Surrogate-model predictions

With ML-predicted r2SCAN+rVV10, we obtain for an AlB2-type YbSi2(10-11)/L12 NbIr3(111) stack an interfacial work of separation of 3.49 J/m2.

Calculations on P4/nmm CaHI(001) on P-3m1 La2O2Se(01-11) with ML-predicted r2SCAN+rVV10 yield an interfacial work of separation of 0.3 J/m2.

With ML-predicted r2SCAN+rVV10, we obtain for Ir(001) on Li2O(110) (antifluorite structure) (remark: this method failed a lab check: a work of adhesion's change between two substrates) an interfacial work of separation of 1.72 J/m2.

Calculations on a hexagonal AlN(0001)A/orthorhombic GdAlO3(110) stack with ML-predicted r2SCAN+rVV10 yield an interfacial work of separation of 2.6 J/m2.

Calculations on a fcc Cu(100)/rhombohedral Cs2O(0001) stack with ML-predicted r2SCAN+rVV10 (remark: this method failed a lab check: work of separation) yield an interfacial work of separation of 0.56 J/m2.

With ML-predicted r2SCAN+rVV10, we obtain for a 413 MAX phase AlTi4N3(0001)/tetragonal FePt(001) stack an interfacial work of separation of 5.42 J/m2.

With ML-predicted r2SCAN+rVV10, we obtain for CdF2(111) (fluorite structure) with a CuPd(110) overlayer (remark: this method failed a lab check: a work of adhesion's change between two substrates) an interfacial work of separation of 0.83 J/m2.

Calculations on an orthorhombic RuB2(110)/cubic Mo3Ge(110) stack with ML-predicted r2SCAN+rVV10 yield an interfacial work of separation of 4.83 J/m2.